Estimated by a model fitted to DFT

[surrogate HSE06] monoclinic HfO2 (P21/c), Ba on Hf's site next to interstitial vanadium (V, which isn't a vacancy): binding energy (positive if they attract) (Ba_Hf(-2) + vanadium_i(0) → Ba_Hf–vanadium_i(-2)) = 0.44 eV
[estimated HSE06] 4H-SiC (P63mc), Al on Si's site next to F on C's site: binding energy (positive if they attract) (between neutral defects) = 4.09 eV